Surrogate-model predictions

Task: estimate the ML-predicted r²SCAN+rVV10 result for I4/mmm In(001)/Pnma YCuS2(100) (remark: this method failed a lab check: work of separation).
Answer: work per unit area to separate the interface into two free surfaces 0.5 J/m²

Q: What does ML-predicted r²SCAN+rVV10 give for Fm-3m Au(100)/P4_2/nmc ZrO2(100) (remark: this method failed a lab check: work of separation)?
A: The work per unit area to separate the interface into two free surfaces is 1 J/m².

Task: estimate the ML-predicted r²SCAN+rVV10 result for Pd(001) deposited on KTaO3(110) (remark: this method failed a lab check: a work of adhesion's change between two substrates).
Answer: reversible work per unit area to separate the interface into two free surfaces 1.1 J/m²

Q: What does ML-predicted r²SCAN+rVV10 give for P6/mmm AlB2(0001)/Im-3m Fe(111)?
A: The work per unit area to separate the interface into two free surfaces is 4.1 J/m².

Q: What does ML-predicted r²SCAN+rVV10 give for P-3m1 SiTe2(01-11)/P-3m1 ZrS2(0001) (remark: this method failed a lab check: work of separation)?
A: The work per unit area to separate the interface into two free surfaces is 0.2 J/m².

Q: What does ML-predicted r²SCAN+rVV10 give for Pnma GeSe(100)/Fm-3m NaCl(100)?
A: The work per unit area to separate the interface into two free surfaces is 0.2 J/m².

Q: What does ML-predicted r²SCAN+rVV10 give for Pb(001) deposited on Ni2Si(100) (remark: this method has passed no lab check, and failed one on pairs that react)?
A: The reversible work per unit area to separate the interface into two free surfaces is 1.9 J/m².

Task: estimate the ML-predicted r²SCAN+rVV10 result for Im-3m Cs(110)/Cmcm Pd3Te2(110).
Answer: work per unit area to separate the interface into two free surfaces 1.3 J/m²

Task: estimate the ML-predicted r²SCAN+rVV10 result for Pm-3m ScAl3(111)/Fm-3m ScSb(100).
Answer: work per unit area to separate the interface into two free surfaces 1.5 J/m²

Task: estimate the ML-predicted r²SCAN+rVV10 result for Pmmn RuB2(001) on P41212 Ti5Si4(001).
Answer: work per unit area to separate the interface into two free surfaces 4.6 J/m²

Task: estimate the ML-predicted r²SCAN+rVV10 result for P6_3/mcm Zr5Ge3(0001)/F-43m AlAs(111)A (remark: this method failed a lab check: work of separation).
Answer: work per unit area to separate the interface into two free surfaces 2.6 J/m²

Q: What does ML-predicted r²SCAN+rVV10 give for Fd-3m ZrW2(110)/I4/mmm Sr2ZnN2(001) (remark: this method failed a lab check: work of separation)?
A: The work per unit area to separate the interface into two free surfaces is 2.7 J/m².

Task: estimate the ML-predicted r²SCAN+rVV10 result for Pm-3n Nb3Te(111) on R-3 SbI3(0001) (remark: this method failed a lab check: work of separation).
Answer: work per unit area to separate the interface into two free surfaces 1.6 J/m²

Q: What does ML-predicted r²SCAN+rVV10 give for P4/mbm V3B2(100)/Fm-3m TbAs(100)?
A: The work per unit area to separate the interface into two free surfaces is 2.8 J/m².

Q: What does ML-predicted r²SCAN+rVV10 give for I4/mmm WSi2(110)/Pmmn RuB2(110)?
A: The work per unit area to separate the interface into two free surfaces is 3.6 J/m².

Q: What does ML-predicted r²SCAN+rVV10 give for C2/m Ni3Sn4(100)/F-43m SiGe(110) (remark: this method failed a lab check: work of separation)?
A: The work per unit area to separate the interface into two free surfaces is 2.3 J/m².

Q: What does ML-predicted r²SCAN+rVV10 give for Fd-3m LiGa(111) on Im-3m Na(111)?
A: The work per unit area to separate the interface into two free surfaces is 0.7 J/m².

Q: What does ML-predicted r²SCAN+rVV10 give for Pm-3m TbZn(110) on F-43m InP(110) (remark: this method failed a lab check: work of separation)?
A: The work per unit area to separate the interface into two free surfaces is 1.9 J/m².

Q: What does ML-predicted r²SCAN+rVV10 give for Fm-3m LaS(100)/I-42m V3S(110)?
A: The work per unit area to separate the interface into two free surfaces is 1.9 J/m².

Q: What does ML-predicted r²SCAN+rVV10 give for Fm-3m Pt(100) on Fddd Ag2SO4(111) (remark: this method failed a lab check: work of separation)?
A: The work per unit area to separate the interface into two free surfaces is 1.4 J/m².

Q: What does ML-predicted r²SCAN+rVV10 give for Fm-3m Rh(111)/I4/mcm Ta5Ge3(110)?
A: The work per unit area to separate the interface into two free surfaces is 5.3 J/m².

Task: estimate the ML-predicted r²SCAN+rVV10 result for Fm-3m TiC(100)/F-43m ScPtSb(100) (remark: this method failed a lab check: work of separation).
Answer: work per unit area to separate the interface into two free surfaces 1.6 J/m²

Task: estimate the ML-predicted r²SCAN+rVV10 result for P4/nmm ThOTe(001)/Pm-3m UO3(100).
Answer: work per unit area to separate the interface into two free surfaces 0.7 J/m²

Task: estimate the ML-predicted r²SCAN+rVV10 result for Fd-3m C(100) on Cmc21 Rb2S3(010).
Answer: work per unit area to separate the interface into two free surfaces 2.8 J/m²

Q: What does ML-predicted r²SCAN+rVV10 give for P4_12_12 SiO2(001)/Fm-3m Ar(110)?
A: The work per unit area to separate the interface into two free surfaces is 0.1 J/m².

Task: estimate the ML-predicted r²SCAN+rVV10 result for Cmcm TaB(010)/P6_3/mmc Ti2InN(0001).
Answer: work per unit area to separate the interface into two free surfaces 5.7 J/m²

Q: What does ML-predicted r²SCAN+rVV10 give for P6/mmm YB2(10-10) on Pm-3m CsCl(110) (remark: this method failed a lab check: work of separation)?
A: The work per unit area to separate the interface into two free surfaces is 0.7 J/m².

Task: estimate the ML-predicted r²SCAN+rVV10 result for Fm-3m Mg2Si(110)/Fm-3m Li3Sb(110).
Answer: work per unit area to separate the interface into two free surfaces 1.5 J/m²

Q: What does ML-predicted r²SCAN+rVV10 give for Fd-3m Ge(100)/P2_1/c As2S3(010)?
A: The work per unit area to separate the interface into two free surfaces is 0.6 J/m².

Q: What does ML-predicted r²SCAN+rVV10 give for Fm-3m Rb2Se(110) on I-42d CuGaSe2(110)?
A: The work per unit area to separate the interface into two free surfaces is 0.7 J/m².

Task: estimate the ML-predicted r²SCAN+rVV10 result for C2/m TaAs2(20-1)/Im-3m Mo(100).
Answer: work per unit area to separate the interface into two free surfaces 3.7 J/m²

Task: estimate the ML-predicted r²SCAN+rVV10 result for Pnma Co2Si(101) on Fm-3m Cu(100).
Answer: work per unit area to separate the interface into two free surfaces 3.5 J/m²